magnesium molybdenum oxide MgMo$_2$O$_7$ [C2], (101) facet, from the bulk band edges; ML-HSE06; ionization energy 9.53 eV
Cs2LiSb [Cmcm], (001) surface, from the bulk band edges; ML-HSE06; ionization energy 2.16 eV